Approximate values from a learned model for known or invented materials:

With ML-HSE06, we obtain for Pb₃Ti₂O₇ (No. 44) a predicted band-gap energy of 3.21 eV.

Calculations on Si0.03125Sn0.96875/Si0.75Ge0.25 on Si0.5Ge0.5(001) with ML-HSE06 with spin–orbit coupling (remark: this method failed a lab check) yield an Ev(Si₀.₀₃₁₂₅Sn₀.₉₆₈₇₅) - Ev(Si₀.₇₅Ge₀.₂₅) of 0.98 eV.

Calculations on the dilute limit of Ru doping in elemental tin (No. 166) with ML-r2SCAN+rVV10 yield a solution enthalpy referenced to the pure solute element of 1.79 eV.

With an ML model of a dielectric-dependent hybrid with spin–orbit coupling, we obtain for the interface of BaZrO₃ with KTaO₃ grown on SrSnO₃(001) (remark: this method failed a lab check) an Ev(BaZrO₃) - Ev(KTaO₃) of -0.25 eV.

With ML-HSE06, we obtain for Cr(BF4)2 (C2/m) a predicted band-gap energy of 4.32 eV.

With ML-RPBE, we obtain for the (110) surface of LiCrTiSe4 (Imma) a RPBE adsorption energy of C of 4.03 eV.

Calculations on La₂AgAlSe₅ (No. 60) with ML-HSE06 yield a predicted band-gap energy of 2.08 eV.

With ML-r2SCAN+rVV10 with HSE06 band edges, we obtain for XeIF₇ (001) [I4/m] contacted by In (001) [I4/mmm], fit 2 (remark: this method failed a lab check) a ΦBn of 1.12 eV.

Calculations on the Cᵢ defect in Bi₂GeS₄ (No. 166) with an ML model of the study of a defect (r2SCAN+rVV10, against HSE06's band edges) (remark: further charges may be stable) yield a formation energy of the defect with the Fermi level at mid-gap, under growth conditions that favour it of 1.78 eV.

With ML-r2SCAN+rVV10, we obtain for P-4m2 InGaP2(100) [zincblende (110)] on P63/mmc CuAlO2(10-10) (remark: this method failed a lab check) an ideal work of separation (W_sep) of 0.64 J m⁻².

Calculations on amorphous Hf61Si23Zr10Ti6 oxide with ML-r2SCAN+rVV10 (remark: a learned potential made the glass) yield a density ρ of 7.04 g/cm³.

Calculations on InLa₃Pt₂ (No. 26) with ML-r2SCAN yield a compression modulus of 67 GPa.